A fitted model's guesses for known or invented materials (not simulated directly)

Formula & Symmetry & System & Functional & Remark & Result \\
\hline
P63/mmc Hf(10-10) on Cmcm Ta3N5(110) & - & - & ML-r2SCAN+rVV10 & this method failed a lab check & work of separation 3.73 J/m² \\
Sb & R$\bar{3}$m, no. 166 & ruthenium dissolved at low concentration & ML-r2SCAN+rVV10 & - & heat of solution from its element 1.32 eV \\
RbSrO$_2$ & Pmmm, no. 47 & - & ML-r2SCAN+U & - & predicted band gap 2.25 eV \\
SmThN2 & R-3m & neutral N vacancy, N-rich & ML-r2SCAN+rVV10 & - & defect formation energy 4.43 eV \\
PbCd2Cl6 & R-3 & - & ML-r2SCAN+rVV10 & - & predicted band gap 3.91 eV \\
Li4Be2V2Si3Se12 & I-42m & - & ML-r²SCAN & - & mean electron mass 4.5 m_e \\
Tm$_3$Nb$_6$S$_4$N$_8$ & C2/m, no. 12 & - & ML-r2SCAN, quasi-harmonic to first order & - & mean linear thermal expansion at 300 K by r2SCAN 7.0 10⁻⁶/K \\
PbLu4Au3O12 & Im-3 & - & ML-r²SCAN & - & predicted band gap 0.00 eV \\
La$_4$Mg$_3$FeCoPt$_3$ & P3m1, no. 156 & - & ML-r²SCAN & - & shear modulus 24.4 GPa \\
Ag with O in solid solution (600 K) & - & - & ML-r²SCAN & - & free energy of segregation to grain boundaries -0.36 eV \\
Ba9Ca3Ag3Bi7 & P1 & - & ML-r2SCAN+rVV10 & - & energy of formation -0.93 eV/atom \\
YPb$_2$Sn (010) surface & Cmcm, no. 63 & - & an ML model of the study of adsorption in HSE06 (starting from r2SCAN's structures) & - & adsorption energy of O by HSE06 0.18 eV \\
Hf$_8$Ni$_4$N & Imma, no. 74 & - & ML-r²SCAN & - & shear modulus 67 GPa \\
film of Dy$_2$O$_3$(110) on NaHoS$_2$(10$\bar{1}$4) & - & - & ML-r2SCAN+rVV10 with HSE06 band edges & 4f levels left out & valence offset (film less substrate) -1.74 eV \\
RbK2Ta(O2)4 & I-42m & - & ML-r2SCAN+rVV10 & - & mean electron mass 2.13 m_e \\
Ir3In & P63/mmc & (10-10) surface & ML-RPBE & - & adsorption energy of OH by RPBE 0.45 eV \\